Please note that all values here are machine-learned estimates of the indicated method's results, not actual calculations or measurements. Some random noise has been added.

For a system consisting of Ba on the W sublattice next to the As-on-W substitution in ML WSe2, the estimated HSE06 defect-pair binding energy (all species neutral, positive for attraction) is about 1.2 eV.
For the (V$_\text{As}$–F$_\text{As}$) defect complex in zinc-blende aluminium arsenide, the binding energy E$_{b}$ (neutral pair from neutral constituents, energy cost of separating the pair) at the estimated HSE06 level of theory is 1.6 eV.
Here the Eb (positive if bound) for neutral defects for interstitial Sc next to interstitial W in rutile SnO2 (P42/mnm) is given by estimated HSE06 as -0.5 eV.
For the binding energy (positive if they attract) (between neutral defects) for a complex of a chlorine-on-oxygen substitution and carbon in an interstitial position in α-quartz germanium dioxide (P3_121, no. 152), the estimated HSE06 value is 1.04 eV.
Result for S on O's site next to Se on O's site in MgO (Fm-3m), estimated HSE06 level, binding energy (positive if bound) for neutral defects: -0.2 eV.
The pairing energy for neutral pair from neutral constituents (positive means attraction) obtained with estimated HSE06 for a Si_O-Si_Zr pair in baddeleyite (zirconia) is 2.1 eV.
Density functional theory with estimated HSE06 puts the pair binding energy for neutral defects (positive = bound) for a Cr interstitial complexed with Se on the C site ($\mathrm{Cr_{i}}$–$\mathrm{Se_{C}}$) in 4H-SiC at about 0.65 eV.
For reference, the estimated HSE06 complex binding energy (sum of the two neutral formation energies minus that of the neutral pair) for the W vacancy adjacent to the Sc_W substitutional defect in ML WS2 is about 0.3 eV.
